Machine-learning estimates, not calculations

{"compound": "orthorhombic ZrTe5 (010) on top of hexagonal CaAgP (10-10)", "method": "surrogate r2SCAN+rVV10", "remark": "this method failed a lab check: work of separation", "work of separation per unit area [J m⁻²]": 0.83}
{"compound": "Ca(001) on LiF(001) (rock salt structure)", "method": "surrogate r2SCAN+rVV10", "remark": "this method failed a lab check: a work of adhesion's change between two substrates", "interface separation energy [J m⁻²]": 0.28}
{"compound": "Fm-3m ThN(111) on R-3 YI3(0001)", "method": "surrogate r2SCAN+rVV10", "remark": "this method failed a lab check: work of separation", "work of separation per unit area [J m⁻²]": 0.53}
{"compound": "cubic ZrB12 (100) on top of orthorhombic RuAs2 (010)", "method": "surrogate r2SCAN+rVV10", "remark": "this method failed a lab check: work of separation", "work of separation per unit area [J m⁻²]": 2.38}
{"compound": "cubic LaCd (110) on top of hexagonal Ta2GaC (0001)", "method": "surrogate r2SCAN+rVV10", "work of separation per unit area [J m⁻²]": 3}
{"compound": "cubic Mo3Si (100) on top of tetragonal TaAs (001)", "method": "surrogate r2SCAN+rVV10", "work of separation per unit area [J m⁻²]": 5.55}
{"compound": "hexagonal TaB2 (10-12) on top of L12 Ni3Si (100)", "method": "surrogate r2SCAN+rVV10", "work of separation per unit area [J m⁻²]": 4.95}
{"compound": "cubic AlAs (111)A on top of scheelite-type SrZnF4 (112)", "method": "surrogate r2SCAN+rVV10", "work of separation per unit area [J m⁻²]": 1.24}
{"compound": "HfO2 (100) (polar orthorhombic hafnia structure) with an AgMg (110) overlayer", "method": "surrogate r2SCAN+rVV10", "remark": "this method failed a lab check: a work of adhesion's change between two substrates", "interface separation energy [J m⁻²]": 1.02}
{"compound": "TiO2-terminated BaTiO3 (001) (cubic perovskite type) with an Ir (111) overlayer", "method": "surrogate r2SCAN+rVV10", "remark": "this method failed a lab check: a work of adhesion's change between two substrates", "interface separation energy [J m⁻²]": 1.71}
{"compound": "cubic ThN (100) on top of orthorhombic perovskite NaMgF3 (001)", "method": "surrogate r2SCAN+rVV10", "remark": "this method failed a lab check: work of separation", "work of separation per unit area [J m⁻²]": 0.84}
{"compound": "hexagonal Tm (0001) on top of tetragonal TiAlN2 (110) [rock salt (100)]", "method": "surrogate r2SCAN+rVV10", "work of separation per unit area [J m⁻²]": 2.53}